Within ML-r²SCAN+rVV10, Ag2 Be1 Ge1 S2 Se2 (space group No. 5) is found to have a highest LO phonon frequency at Γ of 541 cm^-1. Within ML-r2SCAN, NdSc3(BO3)4 (space group R32) is found to have a highest LO phonon frequency at Γ of 1407 cm^-1.